Predictions of a model fitted to DFT for real and hypothetical materials.

Q: What does ML-r2SCAN+rVV10 give for V (110) on top of KMgF3 (110) (cubic perovskite structure)?
A: The film–substrate separation is 1.75 angstrom.

Task: estimate the ML-r2SCAN+rVV10 result for AlNi5Te2 [I4/mmm].
Answer: binding energy per atom relative to free atoms (SOC included) 4.33 eV/atom

Q: What does ML-r²SCAN give for IO3Rb [R3c]?
A: The ionic dielectric constant is 4.53.

Task: estimate the ML-r²SCAN result for La3Pd8Pt [R-3m].
Answer: figure of merit ρλ along the optimal transport axis 21.5 ×10⁻¹⁶ Ω m²

Task: estimate the ML-r²SCAN result for Ta2Zn2CdCu2O10 [Pnma].
Answer: spacing of the two lowest CBs 0.00 eV

Q: What does ML-r2SCAN+rVV10 give for C2O5Zr [C2/c]?
A: The atomic volume is 12.5 Å³/atom.

Task: estimate the ML-r2SCAN+rVV10 result for As2Cl2FeH10O4Ti12 [P-1].
Answer: C66 48.5 GPa

Task: estimate the ML-r2SCAN+rVV10 result for Ca5GaSn6 [C2/m].
Answer: interband ε2 at 1 eV 33.5